Calculated results with some random noise added

approximate hybrid DFT (HSE06) run on monoclinic hafnium oxide [P21/c, #14], Nb–vacancy complex (Nb_Hf–V_Hf) (remark: Nb_Hf–v_Hf can rearrange into a lower defect; v_Hf(-4) may not be converged) finished: pairing energy for Fermi energy at mid-gap (positive = bound) = 1.35 eV
approximate hybrid DFT (HSE06) run on hexagonal gallium nitride, Sc–Be complex (Sc_Ga–Be_i) finished: pairing energy for Fermi energy at the conduction band edge (positive = bound) = 0.33 eV
approximate hybrid DFT (HSE06) run on hexagonal La2O3 [P-3m1], N on O's site next to a vacancy of O (remark: the host may rearrange around N_O–v_O(+8); N_O–v_O(+8) may not be converged; the host may rearrange around N_O(+7); N_O(+7) may not be converged; a level of N_O–v_O may be missing) finished: pairing energy for Fermi level at the host's own trapped hole's level (positive = bound) = -1.17 eV
approximate hybrid DFT (HSE06) run on cubic diamond (carbon), Al–B complex (Al_C–B_C) finished: pairing energy for Fermi energy at mid-gap (positive = bound) = -1.77 eV
approximate hybrid DFT (HSE06) run on cubic yttrium oxide, N–Si complex (N_O–Si_Y) finished: pairing energy for (N_O–Si_Y)⁻² formed from N_O⁻¹ + Si_Y⁻¹ (positive = bound) = 0.95 eV
approximate hybrid DFT (HSE06) run on HfZrO4 [Pc], Sc on Hf's site next to a vacancy of O, an ordered alloy finished: pairing energy for (Sc_Hf–V_O)⁻² formed from Sc_Hf⁻¹ + V_O⁻¹ (positive = bound) = -0.15 eV
approximate hybrid DFT (HSE06) run on monoclinic ZrO2 [P21/c], C on O's site next to Sc on Zr's site finished: pairing energy for (C_O–Sc_Zr)⁺¹ formed from C_O⁺² + Sc_Zr⁻¹ (positive = bound) = 0.77 eV
approximate hybrid DFT (HSE06) run on alpha-quartz SiO2 [P3221], Ge on Si's site next to interstitial H finished: pairing energy for Fermi energy at the valence band edge (positive = bound) = 0.08 eV
approximate hybrid DFT (HSE06) run on α-alumina [R-3c, #167], C–Si complex (C_O–Si_Al) (remark: the host may rearrange around C_O–Si_Al(+7); C_O–Si_Al(+7) may not be converged; C_O(+6) may not be converged) finished: pairing energy for (C_O–Si_Al)⁺⁷ formed from C_O⁺⁶ + Si_Al⁺¹ (positive = bound) = -2.21 eV
approximate hybrid DFT (HSE06) run on rhombohedral lanthanum aluminate, N–N complex (N_O–N_O) finished: pairing energy for (N_O–N_O)⁺³ formed from N_O⁰ + N_O⁺³ (positive = bound) = 3.8 eV
approximate hybrid DFT (HSE06) run on 2H-MoS2 [P63/mmc], Nb on Mo's site next to O on S's site finished: pairing energy for neutral defects (positive = bound) = 0.6 eV
approximate hybrid DFT (HSE06) run on argutite (germanium dioxide), Si–vacancy complex (Si_Ge–V_Ge) (remark: Si_Ge–v_Ge can rearrange into a lower defect; v_Ge can rearrange into a lower defect) finished: pairing energy for (Si_Ge–V_Ge)⁻³ formed from Si_Ge⁰ + V_Ge⁻³ (positive = bound) = 0.54 eV
approximate hybrid DFT (HSE06) run on β-gallium oxide, N–Zn complex (N_O–Zn_Ga) finished: pairing energy for (N_O–Zn_Ga)⁰ formed from N_O⁺¹ + Zn_Ga⁻¹ (positive = bound) = 0.5 eV
approximate hybrid DFT (HSE06) run on hafnium silicate [I41/amd, #141], Ti–vacancy complex (Ti_Hf–V_Hf) finished: pairing energy for (Ti_Hf–V_Hf)⁻² formed from Ti_Hf⁰ + V_Hf⁻² (positive = bound) = 0.65 eV
approximate hybrid DFT (HSE06) run on 4H-SiC [P63mc], S on C's site next to vanadium (V, which isn't a vacancy) on Si's site finished: pairing energy for (S_C–vanadium_Si)⁺² formed from S_C⁺² + vanadium_Si⁰ (positive = bound) = 0.94 eV
approximate hybrid DFT (HSE06) run on diamond cubic silicon [Fd-3m, #227], Au–O complex (Au_Si–O_i) finished: pairing energy for (Au_Si–O_i)⁺¹ formed from Au_Si⁺¹ + O_i⁰ (positive = bound) = 0.38 eV
approximate hybrid DFT (HSE06) run on zinc blende indium phosphide [F-43m, #216], C–Cd complex (C_P–Cd_In) (remark: C_P–Cd_In(+2) can rearrange into a lower defect; the host may rearrange around C_P–Cd_In(+2); C_P–Cd_In can rearrange into a lower defect) finished: pairing energy for (C_P–Cd_In)⁺² formed from C_P⁻¹ + Cd_In⁻¹ + 4 h⁺ (positive = bound) = 0.18 eV
approximate hybrid DFT (HSE06) run on BN [F-43m], Si on B's site next to a vacancy of B finished: pairing energy for neutral defects (positive = bound) = 5.1 eV
approximate hybrid DFT (HSE06) run on wurtzite BeO [P63mc], B on Be's site next to a vacancy of Be (remark: some electrons of B_Be–v_Be(-5) may be the host's own; B_Be–v_Be(-5) may not be converged; B_Be(-4) can rearrange into a lower defect; B_Be(-4) may not be converged) finished: pairing energy for Fermi energy at the conduction band edge (positive = bound) = -2.73 eV
approximate hybrid DFT (HSE06) run on zinc blende gallium arsenide, B–O complex (B_Ga–O_As) (remark: B_Ga–O_As(-3) has rearranged away from the named sites; the host may rearrange around O_As(-1)) finished: pairing energy for Fermi energy at the conduction band edge (positive = bound) = 1.2 eV
approximate hybrid DFT (HSE06) run on IGZO [P2/m, #10], W–F complex (W_In–F_i), long-range-ordered alloy (remark: F_i can rearrange into a lower defect) finished: pairing energy for neutral defects (positive = bound) = 3.31 eV
approximate hybrid DFT (HSE06) run on β-silicon nitride, C–O complex (C_Si–O_N) (remark: the host may rearrange around O_N(-1)) finished: pairing energy for (C_Si–O_N)⁻¹ formed from C_Si⁰ + O_N⁻¹ (positive = bound) = 2.69 eV
approximate hybrid DFT (HSE06) run on 2H-tungsten diselenide, Ta–vacancy complex (Ta_W–V_W) finished: pairing energy for Fermi energy at mid-gap (positive = bound) = 0.33 eV
approximate hybrid DFT (HSE06) run on wurtzite aluminum nitride [P63mc, #186], Y–Zn complex (Y_Al–Zn_Al) finished: pairing energy for (Y_Al–Zn_Al)⁰ formed from Y_Al⁰ + Zn_Al⁰ (positive = bound) = -0.12 eV